Estimated by a model fitted to DFT

ML-estimated r2SCAN+rVV10 predicts that cubic Rb2O(110) on top of tetragonal Sr4As2O(001) has a work of separation of 0.7 J/m².
ML-estimated r2SCAN+rVV10 predicts that rhombohedral RbTbSe2(10-11) on top of cubic ZnSe(110) has a work of separation of 0.26 J/m².
ML-estimated r2SCAN+rVV10 gives hexagonal YB2(10-11) on top of cubic Nb3Al2C(100) a work of separation of 3.93 J/m².
ML-estimated r2SCAN+rVV10 predicts that Pm-3m SmRh(100) on Fd-3m Lu2Ti2O7(110) (remark: this method failed a lab check: work of separation) has a work of separation of 1.72 J/m².
ML-estimated r2SCAN+rVV10 gives the C49-structured HfSi2(111)/Mg(0001) interface (remark: this method has passed no lab check, and failed one on pairs that react) a work of separation of 1.82 J/m².
ML-estimated r2SCAN+rVV10 predicts that I4/mmm HfH2(112) on Pm-3m ZrRu(100) has a work of separation of 4.05 J/m².
ML-estimated r2SCAN+rVV10 predicts that P2/c InTaO4(110) on P-62m CaAgAs(10-10) has a work of separation of 1.47 J/m².
ML-estimated r2SCAN+rVV10 predicts that tetragonal AcOCl(001) on top of cubic SrS(100) has a work of separation of 0.68 J/m².
ML-estimated r2SCAN+rVV10 gives L10 NbIr(110) on top of orthorhombic BaTiO3(100) (remark: this method failed a lab check: work of separation) a work of separation of 3.27 J/m².
ML-estimated r2SCAN+rVV10 predicts that the Si3N4(10−10) (β-silicon nitride type)/Ag(001) interface (remark: this method failed its lab check) has a work of separation of 0.87 J/m².
ML-estimated r2SCAN+rVV10 gives R-3m Ti8C5(0001) on I4/mmm Pa(110) a work of separation of 4.31 J/m².
ML-estimated r2SCAN+rVV10 gives B2 TbMg(110) on top of bcc Cs(110) a work of separation of 0.37 J/m².
ML-estimated r2SCAN+rVV10 predicts that tetragonal TaAs(101) on top of trigonal PtSe2(0001) has a work of separation of 1.03 J/m².
ML-estimated r2SCAN+rVV10 predicts that P42/mnm IrO2(100) on Cc Cu2SiSe3(010) (remark: this method failed a lab check: work of separation) has a work of separation of 1.71 J/m².
ML-estimated r2SCAN+rVV10 predicts that cubic C(111) on top of hexagonal BaAgSb(10-12) has a work of separation of 0.73 J/m².
ML-estimated r2SCAN+rVV10 gives I-4 Zr3Te(100) on Pm-3m KMnF3(100) (remark: this method failed a lab check: work of separation) a work of separation of 2.23 J/m².
ML-estimated r2SCAN+rVV10 gives δ-NbN(100) on top of cubic TbNiSb(100) (remark: this method failed a lab check: work of separation) a work of separation of 1.87 J/m².
ML-estimated r2SCAN+rVV10 predicts that B27-TiB(001) on top of defect chalcopyrite ZnIn2Te4(100) (remark: this method failed a lab check: work of separation) has a work of separation of 1.76 J/m².
ML-estimated r2SCAN+rVV10 gives the O-terminated delafossite-structured PdCoO2(0001)/Co(0001) interface (remark: this method has passed no lab check, and failed one on pairs that react) a work of separation of 3.41 J/m².
ML-estimated r2SCAN+rVV10 gives Pnma YScO3(110) on Cmc21 Ca3Ti2O7(110) a work of separation of 2.17 J/m².
ML-estimated r2SCAN+rVV10 gives Fm-3m ZrC(100) on I41/amd Sn(101) a work of separation of 1.49 J/m².
ML-estimated r2SCAN+rVV10 predicts that fcc Ac(110) on top of hexagonal Ta3AlC2(0001) has a work of separation of 2.54 J/m².
ML-estimated r2SCAN+rVV10 gives TiN(001) on LaGaO3(120) (orthorhombic perovskite structure) (remark: this method failed a lab check: a work of adhesion's change between two substrates) a work of separation of 1.18 J/m².
ML-estimated r2SCAN+rVV10 gives P41212 Ti5Si4(001) on I41/amd WB(001) a work of separation of 3.99 J/m².
ML-estimated r2SCAN+rVV10 predicts that the γ-LiAlO2-structured LiAlO2(100)/Al(001) interface (remark: this method failed a lab check: a work of adhesion's change between two substrates) has a work of separation of 0.37 J/m².
ML-estimated r2SCAN+rVV10 gives P21/c MoO2(10-1) on Pm-3m YMg(110) a work of separation of 3.01 J/m².
ML-estimated r2SCAN+rVV10 gives orthorhombic Cu2GeTe3(010) on top of tetragonal CrO2(100) a work of separation of 0.9 J/m².
ML-estimated r2SCAN+rVV10 gives the fluorite-structured CeO2(111)/Sr(111) interface (remark: this method failed a lab check: a work of adhesion's change between two substrates) a work of separation of 1.94 J/m².
ML-estimated r2SCAN+rVV10 gives the CrB-structured VB(101)/Ce(111) interface (remark: this method has passed no lab check, and failed one on pairs that react) a work of separation of 3.43 J/m².
ML-estimated r2SCAN+rVV10 gives the rutile-structured RuO2(100)/Cr(110) interface (remark: this method has passed no lab check, and failed one on pairs that react) a work of separation of 4.41 J/m².
ML-estimated r2SCAN+rVV10 gives hexagonal Co(10-11) on top of orthorhombic W2C(010) a work of separation of 4.74 J/m².
ML-estimated r2SCAN+rVV10 gives zinc-blende AlSb(111)B on top of orthorhombic BaI2(001) a work of separation of 0.36 J/m².